# A fitted model's guesses for real and hypothetical materials

ML-r²SCAN run on rhombohedral Sm2CaO4 in R3m finished: Fröhlich polaron coupling constant for holes = 4.8
ML-r²SCAN run on ZnYPS in R3m finished: Fröhlich polaron coupling constant for holes = 0.79